Estimates from a network trained on simulations for real and hypothetical materials (not simulated directly):

Compound  Space group  Functional  ρ(300 K) [μΩ·cm]
Hf₃Zr₃N  No. 148  ML-PBEsol  95